Approximate values from a learned model for real and hypothetical materials

Formula & Space group & Functional & Hole mass [m_e] \\
\hline
H3RbSn & Pnma & ML-r2SCAN+rVV10 & 1.04 \\
FInO3Sr2 & P4/nmm & ML-DFT-r2SCAN & 0.88 \\
K2UWO6 & I4/mmm & ML-r2SCAN+U & 3.5 \\
Bi9F16O10P3 & P1 & ML-r2SCAN+rVV10 & 6.9 \\
Ag2As4Ba4Mn2O17 & P1 & ML-r2SCAN+U & 7.2 \\
CrF7Na2 & C2/c & ML-r2SCAN+U & 17.0 \\
BaH6Ni & P4/mmm & ML-DFT-r2SCAN & 0.90 \\
Cl6InSnV & P312 & ML-r2SCAN+U+rVV10 & 1.18 \\
BaYRbTe2Se & C2/m & ML-r2SCAN+rVV10 & 0.67 \\
Tl2CuBr4 & P4/mmm & ML-r2SCAN+U+rVV10 & 1.25 \\
C14H10O2N2Br2 & P-1 & ML-r2SCAN+rVV10 & 5.5 \\
SrB2(SbO4)2·2H2O & C2/m & ML-r2SCAN+U & 2.58 \\
O4PPbRb & I-4 & ML-DFT-r2SCAN & 3.03 \\
BrO2SrTl & P2_1/m & ML-r2SCAN+rVV10 & 3.3 \\
Ba2Cl2Se & P1 & ML-r2SCAN+rVV10 & 3.7 \\
Tl2Se2S & P21/c & ML-r2SCAN+rVV10 & 0.73 \\